Please note that all values here are machine-learned estimates of the indicated method's results, not actual calculations or measurements. Some random noise has been added.

In the case of the Ni–Ca complex (Ni_i–Ca_La) in A-La2O3, the pairing energy (positive if bound) for neutral pair from neutral constituents from ML-hybrid DFT (HSE06) is about 4.63 eV.
Evaluating the work of separation after relaxation for the palladium(111)/rutile-type titanium dioxide (101) interface with N at 0.27 monolayer coverage (remark: this method failed a lab check: a work of adhesion's change between two substrates) with ML-r²SCAN+rVV10 gives 0.68 J/m².
Next is the Na_i-Ru_i complex in zinc-blende SiGe (an ordered alloy), where ML-hybrid DFT (HSE06) puts the binding energy (positive if they attract) (between neutral defects) at about 1.1 eV.
The ML-hybrid DFT (HSE06) data give the binding energy E_b (neutral defects, positive means attraction) for the Te_{Si}-Ti_{i} complex in diamond cubic Si (Fd-3m, #227) as about 0.5 eV.
For a system consisting of a single Te2V defect in α-germanium with an interstitial N atom attached (remark: all defects neutral), the ML-hybrid DFT (HSE06) interstitial trapping energy is about 2.0 eV.
Note on the H–Mn complex (H(O)–Mn(i)) in monoclinic ZrO2: pairing energy (neutral pair from neutral constituents, positive = bound) with ML-hybrid DFT (HSE06) is 2.9 eV.
Within ML-r²SCAN+rVV10, the relaxed separation energy per unit area for potassium(110) on TiAl-terminated Ti3AlC(001) with 8.7e14 atoms/cm² of C between them (remark: this method has passed no lab check, and failed one on pairs that react) comes to 0.3 J/m².
Next is ruthenium aluminide (110) bonded to molybdenum monoboride (112) with 9.1 Al atoms per square nanometre in between (remark: this method has passed no lab check, and failed one on pairs that react), where ML-r²SCAN+rVV10 puts the relaxed work of adhesion at 3.2 J/m².
For the complex formed when C at an interstitial site joins the Be2V complex in diamond-cubic germanium (#227), we find the ML-hybrid DFT (HSE06) sequential binding energy (energy with which the preformed neutral cluster holds one further neutral interstitial) to be 4.68 eV.
In ML-DFT (r2SCAN), the best-site segregation energy associated with the Na interstitial at the interface that silicon(110) forms with Ni2Ga3 (remark: an idealized interface) is -1.24 eV.
[ML-DFT (r2SCAN)] The segregation energy (negative when the best interface site is more stable than a site inside the semiconductor) for a single Li interstitial placed at the a-Sn0.6Zn0.4O1.6-on-silicon(100) interface (remark: an idealized interface; a learned potential made the glass) is about -2.2 eV.
ML-DFT (r2SCAN) | potassium(110) on N-terminated ditantalum nitride (0001) with a sheet density of 1.2e15 Zr atoms per cm² trapped beneath the film (remark: not checked against measurements) | relaxed interfacial work of separation | about 0.9 J/m²
Modelling a Se-for-O substitution paired with a Fe-for-Ce substitution in ceria (CeO2) (Fm-3m) with ML-hybrid DFT (HSE06), one finds that the binding energy for neutral defects (> 0 is attractive) is 3.0 eV.
